README: all listed values are machine-learned estimates of what the stated method would give and should not be cited as calculations or measurements. Some random noise has been added.

The ML-HSE06 value of the complex binding energy (positive if bound) for neutral pair from neutral constituents for As on N's site next to interstitial Hf in h-BN (P63/mmc) is about 1.1 eV.
With ML-r²SCAN, the segregation energy per atom (most stable interface position minus a position inside the semiconductor) for Nb at an interstitial site at the strontium oxide/SiGe (001) interface (remark: an idealized interface; a learned potential made the glass) is -2.1 eV.
At the ML-HSE06 level, the complex binding energy for neutral defects (> 0 is attractive) for interstitial H next to interstitial Ru in α-Al2O3 (R-3c) is about 0.67 eV.
Result for the Zn_i defect held at the vacancy-centred C3V cluster in α-Ge, ML-HSE06 level, sequential binding energy (energy with which the preformed neutral cluster holds one further neutral interstitial): 4.8 eV.
In the ML-r²SCAN description of the rhodium (111)-on-Sr-ended strontium hafnate (101) interface carrying B at 12.8 atoms per nm² (remark: not checked against measurements), the relaxed interfacial work of separation is 2.0 J/m^2.
In the case of tantalum pentoxide (111) covered first with 2.0 atoms/nm² of Cl and then with iridium (111) (remark: not checked against measurements), the relaxed work of separation (cost per unit area of detaching the film, with the impurity on the more favourable face) from ML-r²SCAN is 0.1 J/m^2.
Estimated binding energy of the complex for neutral pair from neutral constituents (positive if bound) for the (Ag_Si + F_Si) complex in Si (ML-HSE06): about 2.3 eV.
With the ML-HSE06 functional, the E_bind (neutral defects, positive if bound) for a defect pair of substitutional palladium and substitutional tantalum in diamond cubic elemental silicon (Fd-3m, cubic) works out to about 2.0 eV.
The ML-r²SCAN data give the film-substrate work of separation (including relaxation, with the impurity remaining on the surface where it is more stable) for the copper (001)/C-ended tungsten carbide (0001) stack with C at an areal density of 7.8 nm^-2 between the layers (remark: not checked against measurements) as 1.65 J/m^2.
System: niobium disilicide on germanium (110) with Ga at a site normally held by Ge at the interface (remark: an idealized interface); functional: ML-r²SCAN; best-site segregation energy: 0.0 eV.
ML-HSE06 association energy (energy released on pairing) for neutral defects for La substituting for Si complexed with Zn substituting for Si (LaSi–ZnSi) in zinc-blende SiGe (an ordered alloy): about 0.93 eV.
We report the ML-r2SCAN+rVV10 work of separation after relaxation for yttrium (0001) on tantalum hemicarbide (011̄1) with 5.7 atoms/nm² of O trapped beneath the film (remark: this method has passed no lab check, and failed one on pairs that react) as 2.2 J/m^2.
Turning to an interstitial S atom at the germanium (111) face beneath a layer of zirconium monogermanide (remark: an idealized interface), the ML-r²SCAN interface segregation energy (lowest-energy interface site minus semiconductor bulk site) amounts to -1.15 eV.
Property: relaxed separation energy per unit area; system: the indium (101)/baddeleyite-type zirconia (111) interface with 8.8 atoms/nm² of Al (remark: this method failed a lab check: a work of adhesion's change between two substrates); ML-r2SCAN+rVV10 value: about 0.82 J/m^2.
